Estimates for ideal, clean interfaces

| Compound | Theory | Remark | Ideal work of separation [J m⁻²] |
|---|---|---|---|
| fcc cobalt (110) on distrontium silicide (100) | ML-r2SCAN+rVV10 | this method failed a lab check: work of separation | 2.18 |
| Sc(0001) on NbC(110) (rock salt structure) | ML-r2SCAN+rVV10 | this method has passed no lab check, and failed one on pairs that react | 4.69 |
| dicobalt silicide (001) on Sr<sub>3</sub>GeO (100) | ML-r2SCAN+rVV10 | this method failed a lab check: work of separation | 1.51 |
| zinc oxide (11-20) on zinc selenide (110) | ML-r2SCAN+rVV10 | - | 0.8 |
| potassium (110) on sodium (110) | ML-r2SCAN+rVV10 | - | 0.36 |
| MgPd (111) on ScPt<sub>3</sub> (100) | ML-r2SCAN+rVV10 | - | 3.4 |
| rhodium (001)/O-terminated PtCoO<sub>2</sub> (01−11) (delafossite type) interface | ML-r2SCAN+rVV10 | this method has passed no lab check, and failed one on pairs that react | 2.83 |
| tungsten carbide (11-20) on lanthanum tristannide (111) | ML-r2SCAN+rVV10 | - | 2.75 |
| P4/nmm SnO(001) on I4/mmm Ca4Sb2O(001) | ML-r2SCAN+rVV10 | - | 0.36 |
| niobium monoboride (010) on hafnium dodecaboride (100) | ML-r2SCAN+rVV10 | - | 4.96 |
| Pm-3m NbIr3(111) on I4/mcm Mo5Si3(101) | ML-r2SCAN+rVV10 | - | 4.96 |
| tetragonal barium titanate (100) on LaAsTe (001) | ML-r2SCAN+rVV10 | - | 1.47 |
| ThRh<sub>3</sub> (110) on Zr<sub>5</sub>Te<sub>6</sub> (10-11) | ML-r2SCAN+rVV10 | - | 2.82 |
| P4/nmm Ba2OTe(001) on P4/nmm AgLaOS(001) | ML-r2SCAN+rVV10 | - | 0.91 |
| Cu<sub>3</sub>Au (111) on sodium antimonide (0001) | ML-r2SCAN+rVV10 | this method failed a lab check: work of separation | 0.9 |
| BeO<sub>2</sub>H<sub>2</sub> (001) on SrAgP (10-14) | ML-r2SCAN+rVV10 | - | 0.74 |
| CuPd (110)/dinickel silicide (210) (Co2Si type) interface | ML-r2SCAN+rVV10 | this method has passed no lab check, and failed one on pairs that react | 3.8 |
| MgAl<sub>2</sub>Se<sub>4</sub> (0001) on aluminum arsenate (0001) | ML-r2SCAN+rVV10 | - | 0.28 |
| manganese aluminum (001) on triiron silicide (100) | ML-r2SCAN+rVV10 | - | 5.95 |
| R-3m RbHoO2(0001) on Pm-3m PbTiO3(100) | ML-r2SCAN+rVV10 | - | 0.42 |
| sodium fluoride (100) on Ca<sub>4</sub>Sb<sub>2</sub>O (001) | ML-r2SCAN+rVV10 | - | 0.56 |
| neodymium antimonide (100) on tin dioxide (100) | ML-r2SCAN+rVV10 | this method failed a lab check: work of separation | 1.39 |
| aluminum (111) on MgCu<sub>2</sub> (100) | ML-r2SCAN+rVV10 | - | 2.61 |
| Fd-3m Ge(110) on P-3m1 Ba3MgNb2O9(11-20) | ML-r2SCAN+rVV10 | - | 1.08 |
| silver (001)/tantalum hemicarbide (0001) (anti-CdI2 type) interface | ML-r2SCAN+rVV10 | this method has passed no lab check, and failed one on pairs that react | 3.27 |
| thorium (100) on lanthanum borate (101) | ML-r2SCAN+rVV10 | this method failed a lab check: work of separation | 1.09 |
| P6/mmm TaB2(10-12) on Pm-3m KHgF3(100) | ML-r2SCAN+rVV10 | this method failed a lab check: work of separation | 3.43 |
| nickel monoaluminide (110)/ditungsten boride (101) (CuAl2 type) interface | ML-r2SCAN+rVV10 | this method has passed no lab check, and failed one on pairs that react | 4.01 |
| LaMg (100) on molybdenum disilicide (001) | ML-r2SCAN+rVV10 | - | 2.93 |
| P-62m TaN(11-20) on C2/m Pt3Si(110) | ML-r2SCAN+rVV10 | - | 2.37 |
| I41/amd Zr9S2(101) on R-3m LiPb(11-20) | ML-r2SCAN+rVV10 | - | 2.13 |
| copper aluminum ditelluride (110) on KDyS<sub>2</sub> (10-14) | ML-r2SCAN+rVV10 | - | 0.51 |